Machine-learning estimates, not calculations

La2GeI2(0001) on a CeO2(111) substrate
functional: ML-predicted r²SCAN+rVV10
work of separation: 0.25 J/m2

Pt(100) on a Ba2PbO4(110) substrate
functional: ML-predicted r²SCAN+rVV10
remark: this method failed a lab check: work of separation
work of separation: 1.76 J/m2